{"compound": "amorphous tin indium zinc lead oxide (In/(Sn+In+Zn+Pb) = 0.27, Zn/(Sn+In+Zn+Pb) = 0.23, Pb/(Sn+In+Zn+Pb) = 0.21)", "method": "ML-r2SCAN+rVV10", "remark": "a learned potential made the glass", "mean coordination of the cations": 5.16}
{"compound": "amorphous Ta79As15Ga6 oxide", "method": "ML-r2SCAN+rVV10", "remark": "a learned potential made the glass", "mean coordination of the cations": 5.33}
{"compound": "amorphous WSiON (19.6 at.% W, 8.8 at.% Si, 62.3 at.% O and 9.3 at.% N)", "method": "ML-r2SCAN+rVV10", "remark": "a learned potential made the glass", "mean coordination of the cations": 4.69}
{"compound": "amorphous Ti54Te29Si17 oxide", "method": "ML-r2SCAN+rVV10", "remark": "a learned potential made the glass", "mean coordination of the cations": 4.72}
{"compound": "amorphous Nb-Ta-O (cation ratio Nb:Ta = 95:5)", "method": "ML-r2SCAN+rVV10", "remark": "a learned potential made the glass", "mean coordination of the cations": 5.54}
{"compound": "amorphous Hf70Zr15Si15 oxynitride with 52% N", "method": "ML-r2SCAN+rVV10", "remark": "a learned potential made the glass", "mean coordination of the cations": 5.65}
{"compound": "amorphous zirconium hafnium niobium strontium oxide (Hf/(Zr+Hf+Nb+Sr) = 0.31, Nb/(Zr+Hf+Nb+Sr) = 0.3, Sr/(Zr+Hf+Nb+Sr) = 0.06)", "method": "ML-r2SCAN+rVV10", "remark": "a learned potential made the glass", "mean coordination of the cations": 6.33}
{"compound": "amorphous silicon calcium oxide (Ca/(Si+Ca) = 0.27)", "method": "ML-r2SCAN+rVV10", "remark": "a learned potential made the glass", "mean coordination of the cations": 4.51}
{"compound": "amorphous lutetium aluminum zirconium lanthanum oxide (Al/(Lu+Al+Zr+La) = 0.15, Zr/(Lu+Al+Zr+La) = 0.1, La/(Lu+Al+Zr+La) = 0.09)", "method": "ML-r2SCAN+rVV10", "remark": "a learned potential made the glass", "mean coordination of the cations": 5.85}
{"compound": "amorphous tungsten germanium silicon oxide (Ge/(W+Ge+Si) = 0.25, Si/(W+Ge+Si) = 0.08)", "method": "ML-r2SCAN+rVV10", "remark": "a learned potential made the glass", "mean coordination of the cations": 4.79}
{"compound": "amorphous Ni71Zr29 oxide", "method": "ML-r2SCAN+rVV10", "remark": "a learned potential made the glass", "mean coordination of the cations": 5.29}
{"compound": "amorphous tantalum hafnium zirconium oxide (Hf/(Ta+Hf+Zr) = 0.31, Zr/(Ta+Hf+Zr) = 0.29)", "method": "ML-r2SCAN+rVV10", "remark": "a learned potential made the glass", "mean coordination of the cations": 6.21}
{"compound": "amorphous aluminum hafnium tantalum titanium oxide (Hf/(Al+Hf+Ta+Ti) = 0.22, Ta/(Al+Hf+Ta+Ti) = 0.2, Ti/(Al+Hf+Ta+Ti) = 0.09)", "method": "ML-r2SCAN+rVV10", "remark": "a learned potential made the glass", "mean coordination of the cations": 5.35}
{"compound": "amorphous silicon calcium zirconium oxide (Ca/(Si+Ca+Zr) = 0.17, Zr/(Si+Ca+Zr) = 0.05)", "method": "ML-r2SCAN+rVV10", "remark": "a learned potential made the glass", "mean coordination of the cations": 4.38}
{"compound": "amorphous Zr59Fe22Al19 oxide", "method": "ML-r2SCAN+rVV10", "remark": "a learned potential made the glass", "mean coordination of the cations": 5.86}
{"compound": "amorphous tantalum boron oxide (B/(Ta+B) = 0.34)", "method": "ML-r2SCAN+rVV10", "remark": "a learned potential made the glass", "mean coordination of the cations": 4.85}
{"compound": "amorphous silicon lanthanum strontium oxide (La/(Si+La+Sr) = 0.24, Sr/(Si+La+Sr) = 0.16)", "method": "ML-r2SCAN+rVV10", "remark": "a learned potential made the glass", "mean coordination of the cations": 5.23}
{"compound": "amorphous Zn64Al18Ga9Ni9 oxide", "method": "ML-r2SCAN+rVV10", "remark": "a learned potential made the glass", "mean coordination of the cations": 4.24}
{"compound": "amorphous In49Sn31Si20 oxide", "method": "ML-r2SCAN+rVV10", "remark": "a learned potential made the glass", "mean coordination of the cations": 5.38}
{"compound": "amorphous B46P41La13 oxide", "method": "ML-r2SCAN+rVV10", "remark": "a learned potential made the glass", "mean coordination of the cations": 4.10}
{"compound": "amorphous germanium boron oxide (B/(Ge+B) = 0.31)", "method": "ML-r2SCAN+rVV10", "remark": "a learned potential made the glass", "mean coordination of the cations": 3.73}
{"compound": "amorphous zirconium silicon aluminum oxide (Si/(Zr+Si+Al) = 0.18, Al/(Zr+Si+Al) = 0.07)", "method": "ML-r2SCAN+rVV10", "remark": "a learned potential made the glass", "mean coordination of the cations": 5.91}
{"compound": "amorphous tungsten titanium silicon oxide (Ti/(W+Ti+Si) = 0.45, Si/(W+Ti+Si) = 0.07)", "method": "ML-r2SCAN+rVV10", "remark": "a learned potential made the glass", "mean coordination of the cations": 5.09}
{"compound": "amorphous Ta52Hf38Sc10 oxide", "method": "ML-r2SCAN+rVV10", "remark": "a learned potential made the glass", "mean coordination of the cations": 6.04}
{"compound": "amorphous boron silicon aluminum phosphorus oxide (Si/(B+Si+Al+P) = 0.2, Al/(B+Si+Al+P) = 0.16, P/(B+Si+Al+P) = 0.13)", "method": "ML-r2SCAN+rVV10", "remark": "a learned potential made the glass", "mean coordination of the cations": 3.53}
{"compound": "amorphous Sn52La26Sb22 oxide", "method": "ML-r2SCAN+rVV10", "remark": "a learned potential made the glass", "mean coordination of the cations": 6.05}
{"compound": "amorphous tantalum silicon niobium oxide (Si/(Ta+Si+Nb) = 0.31, Nb/(Ta+Si+Nb) = 0.06)", "method": "ML-r2SCAN+rVV10", "remark": "a learned potential made the glass", "mean coordination of the cations": 5.02}
{"compound": "amorphous Al63Si31Ca6 oxynitride with 27% N", "method": "ML-r2SCAN+rVV10", "remark": "a learned potential made the glass", "mean coordination of the cations": 4.37}
{"compound": "amorphous LaSiON (22.5 at.% La, 19.2 at.% Si, 30.9 at.% O and 27.4 at.% N)", "method": "ML-r2SCAN+rVV10", "remark": "a learned potential made the glass", "mean coordination of the cations": 5.49}
{"compound": "amorphous tin indium silicon titanium oxide (In/(Sn+In+Si+Ti) = 0.31, Si/(Sn+In+Si+Ti) = 0.24, Ti/(Sn+In+Si+Ti) = 0.11)", "method": "ML-r2SCAN+rVV10", "remark": "a learned potential made the glass", "mean coordination of the cations": 5.29}
{"compound": "amorphous titanium niobium lutetium oxide (Nb/(Ti+Nb+Lu) = 0.32, Lu/(Ti+Nb+Lu) = 0.16)", "method": "ML-r2SCAN+rVV10", "remark": "a learned potential made the glass", "mean coordination of the cations": 5.83}
{"compound": "amorphous Si36Hf34Ga30 oxide", "method": "ML-r2SCAN+rVV10", "remark": "a learned potential made the glass", "mean coordination of the cations": 4.84}